Machine-learning estimates, not calculations

wurtzite GaN (P63mc), nearest-neighbour configuration of Y substituting for Ga and a vacant N site / ML-HSE06 / binding energy of the pair in charge state -1: 0.94 eV
4H-SiC, one Mn atom in an interstitial position next to a single P atom replacing Si / ML-predicted HSE06 / binding energy (positive if they attract) (between neutral defects): 0.74 eV